Estimates for ideal, clean interfaces

{"compound": "P63/mmc AlTi4N3(0001) on Fd-3m YPt2(111)", "method": "surrogate r2SCAN+rVV10", "ideal work of separation (W_sep) [J/m²]": 4.77}
{"compound": "Cmcm TiSi2(010) on Fm-3m CaF2(110)", "method": "surrogate r2SCAN+rVV10", "remark": "this method failed a lab check: work of separation", "ideal work of separation (W_sep) [J/m²]": 0.86}
{"compound": "Ni(111) (Fm-3m)/CuAlO2(01-12) (R-3m) interface", "method": "surrogate r2SCAN+rVV10", "remark": "this method failed a lab check: work of separation", "ideal work of separation (W_sep) [J/m²]": 1.51}
{"compound": "K3AuO(110) (Pm-3m)/GaP(110) (F-43m) interface", "method": "surrogate r2SCAN+rVV10", "ideal work of separation (W_sep) [J/m²]": 0.58}
{"compound": "SrTl(100) (Pm-3m)/CuInS2(110) (I-42d) interface", "method": "surrogate r2SCAN+rVV10", "remark": "this method failed a lab check: work of separation", "ideal work of separation (W_sep) [J/m²]": 1.64}
{"compound": "Ru(0001) on LaGaO3(120) (orthorhombic perovskite structure)", "method": "surrogate r2SCAN+rVV10", "remark": "this method failed a lab check: a work of adhesion's change between two substrates", "separation work [J/m²]": 1.71}
{"compound": "ThCl4(001) (I41/amd)/PbClF(001) (P4/nmm) interface", "method": "surrogate r2SCAN+rVV10", "ideal work of separation (W_sep) [J/m²]": 0.25}
{"compound": "Hf(0001) in contact with PtCoO2(11−20)", "method": "surrogate r2SCAN+rVV10", "remark": "this method has passed no lab check, and failed one on pairs that react", "separation work [J/m²]": 4.8}
{"compound": "Pm-3m HoHg(110) on F-43m ZnS(100)", "method": "surrogate r2SCAN+rVV10", "remark": "this method failed a lab check: work of separation", "ideal work of separation (W_sep) [J/m²]": 2.02}
{"compound": "Mo2GaC(0001) (P63/mmc)/Cd(10-11) (P63/mmc) interface", "method": "surrogate r2SCAN+rVV10", "ideal work of separation (W_sep) [J/m²]": 3.07}
{"compound": "Pm-3m PrHg(110) on Pm-3m ScPt(110)", "method": "surrogate r2SCAN+rVV10", "ideal work of separation (W_sep) [J/m²]": 1.96}
{"compound": "CaCN2(01-12) (R-3m)/B6O(0001) (R-3m) interface", "method": "surrogate r2SCAN+rVV10", "ideal work of separation (W_sep) [J/m²]": 1.3}
{"compound": "I4/mcm CoSn2(110) on P63/mmc Ti2GaN(10-11)", "method": "surrogate r2SCAN+rVV10", "ideal work of separation (W_sep) [J/m²]": 2.18}
{"compound": "Pnma CsPbBr3(010) on P4/nmm LaSF(001)", "method": "surrogate r2SCAN+rVV10", "ideal work of separation (W_sep) [J/m²]": 0.6}
{"compound": "CuAu(101) in contact with ThO2(111)", "method": "surrogate r2SCAN+rVV10", "remark": "this method failed a lab check: a work of adhesion's change between two substrates", "separation work [J/m²]": 0.78}
{"compound": "P4/mmm SrNb4O6(001) on Pm-3n V3Ge(100)", "method": "surrogate r2SCAN+rVV10", "ideal work of separation (W_sep) [J/m²]": 1.97}
{"compound": "TaO2(100) (P42/mnm)/ZnSnSb2(110) (I-42d) interface", "method": "surrogate r2SCAN+rVV10", "remark": "this method failed a lab check: work of separation", "ideal work of separation (W_sep) [J/m²]": 0.57}
{"compound": "Fm-3m Au(100) on Pnma MoO3(100)", "method": "surrogate r2SCAN+rVV10", "remark": "this method failed a lab check: work of separation", "ideal work of separation (W_sep) [J/m²]": 0.47}
{"compound": "WSe2(0001) (P63/mmc)/RbErS2(0001) (R-3m) interface", "method": "surrogate r2SCAN+rVV10", "ideal work of separation (W_sep) [J/m²]": 0.24}
{"compound": "P42/mnm RuO2(100) on R-3m TlBiTe2(0001)", "method": "surrogate r2SCAN+rVV10", "remark": "this method failed a lab check: work of separation", "ideal work of separation (W_sep) [J/m²]": 0.75}
{"compound": "Zr5Ge3(10-10) (P63/mcm)/Rb2PtCl6(110) (Fm-3m) interface", "method": "surrogate r2SCAN+rVV10", "remark": "this method failed a lab check: work of separation", "ideal work of separation (W_sep) [J/m²]": 2.34}
{"compound": "TbTe(100) (Fm-3m)/Mo2N(101) (I41/amd) interface", "method": "surrogate r2SCAN+rVV10", "ideal work of separation (W_sep) [J/m²]": 2.54}
{"compound": "InP(100) (F-43m)/ThS2(100) (Pnma) interface", "method": "surrogate r2SCAN+rVV10", "ideal work of separation (W_sep) [J/m²]": 1.24}
{"compound": "Ge2ON2(110) (Cmc21)/K3P(0001) (P63/mmc) interface", "method": "surrogate r2SCAN+rVV10", "ideal work of separation (W_sep) [J/m²]": 1.69}
{"compound": "SrTe(100) (Fm-3m)/GaF3(10-14) (R-3c) interface", "method": "surrogate r2SCAN+rVV10", "ideal work of separation (W_sep) [J/m²]": 0.81}
{"compound": "SrSnO3(010) (Pnma)/AlInP2(100) (P-4m2) [zincblende (110)] interface", "method": "surrogate r2SCAN+rVV10", "ideal work of separation (W_sep) [J/m²]": 2.07}
{"compound": "Sn(101) (I41/amd)/Ta6S(10-1) (C2/c) interface", "method": "surrogate r2SCAN+rVV10", "ideal work of separation (W_sep) [J/m²]": 2.39}
{"compound": "Y(0001) in contact with TiSi(210)", "method": "surrogate r2SCAN+rVV10", "remark": "this method has passed no lab check, and failed one on pairs that react", "separation work [J/m²]": 2.55}
{"compound": "TmAu(100) (Pm-3m)/HfGe2(010) (Cmcm) interface", "method": "surrogate r2SCAN+rVV10", "ideal work of separation (W_sep) [J/m²]": 3.11}
{"compound": "ZrMo2(111) (Fd-3m)/ZrIr3(100) (Pm-3m) interface", "method": "surrogate r2SCAN+rVV10", "ideal work of separation (W_sep) [J/m²]": 6.14}
{"compound": "K(110) in contact with Al-terminated V2AlC(0001)", "method": "surrogate r2SCAN+rVV10", "remark": "this method has passed no lab check, and failed one on pairs that react", "separation work [J/m²]": 0.84}
{"compound": "TiB2(0001) (P6/mmm)/IrO2(101) (P42/mnm) interface", "method": "surrogate r2SCAN+rVV10", "ideal work of separation (W_sep) [J/m²]": 6.78}